1. Cu₂SrP₂ (P4/nmm): ML-r2SCAN interband ε2 (2 eV) 4.10
2. InPdAlZr (I-4m2): ML-r2SCAN interband ε2 (2 eV) 19.7
3. Au₃Pd₆Ag₆V₂S (R-3m): ML-r2SCAN interband ε2 (2 eV) 20.3
4. antiperovskite InSm₃N: ML-r2SCAN interband ε2 (2 eV) 27.1
5. HfPd4Sn2 (R-3m): ML-r2SCAN interband ε2 (2 eV) 11.6
6. Sn₄Ag (C2/m): ML-r2SCAN interband ε2 (2 eV) 22.0
7. SrCa19GeBiPd5 (P4/mmm): ML-r2SCAN interband ε2 (2 eV) 8.7
8. TiNbBSb (P-6m2): ML-r2SCAN interband ε2 (2 eV) 19.5